Estimates for ideal, clean interfaces

## film of C2/c Nb2O5(001) on C2/m ZnV2O6(10-1)
estimated r2SCAN+rVV10 results
interface separation energy: 0.85 J m⁻²

## film of Pnnm CaBr2(100) on Pm-3m SrZrO3(100)
estimated r2SCAN+rVV10 results
interface separation energy: 0.31 J m⁻²

## film of Fm-3m Ir(110) on P6_3/mmc MoSe2(0001)
estimated r2SCAN+rVV10 results
remark: this method failed a lab check: work of separation
interface separation energy: 1.47 J m⁻²

## film of P6_3/mmc NiAs(10-10) on R-3m BaGeF6(11-20)
estimated r2SCAN+rVV10 results
remark: this method failed a lab check: work of separation
interface separation energy: 0.2 J m⁻²

## Pm-3m PrHg(110) on R-3m PdCoO2(01-12)
estimated r2SCAN+rVV10 results
interface separation energy: 2.72 J m⁻²

## film of Pnnm CrB4(101) on Fm-3m Co(100)
estimated r2SCAN+rVV10 results
interface separation energy: 4.29 J m⁻²

## film of I4/mcm W2B(001) on P6_3/mmc NiSb(10-10)
estimated r2SCAN+rVV10 results
interface separation energy: 2.99 J m⁻²

## film of P2_1/c MoO2(10-1) on R-3m B13C2(0001)
estimated r2SCAN+rVV10 results
interface separation energy: 3.31 J m⁻²

## film of Fd-3m ZrMo2(111) on Fm-3m PtIn2(111)
estimated r2SCAN+rVV10 results
interface separation energy: 3.11 J m⁻²

## film of I-4 Zr3Te(110) on Pnma LaInO3(100)
estimated r2SCAN+rVV10 results
remark: this method failed a lab check: work of separation
interface separation energy: 3.67 J m⁻²

## Ag(111)/Ti-ended Ti3SiC2(0001)
estimated r2SCAN+rVV10 results
remark: this method has passed no lab check, and failed one on pairs that react
work of interfacial separation per unit area: 3.31 J m⁻²

## film of Pnna GeAsSe(001) on P2_13 RuGe(100)
estimated r2SCAN+rVV10 results
interface separation energy: 1.07 J m⁻²